{"compound": "HoBiGe", "space_group": "Cmcm", "method": "ML-DFT (r2SCAN)", "elastic anisotropy index Aᵁ": 0.51}
{"compound": "Ni16Sc21Y3", "space_group": "Fm-3c", "method": "ML-DFT (r2SCAN)", "elastic anisotropy index Aᵁ": 0.074}